| crystal | space group | system | method | surface energy [J/m2] |
|---|---|---|---|---|
| Sc2Ni3Ga(10-17) surface | P6_3/mmc | - | ML-r2SCAN | 1.83 |
| K2Cd3SnAs4 | Cm | (010) surface | ML-r2SCAN | 0.43 |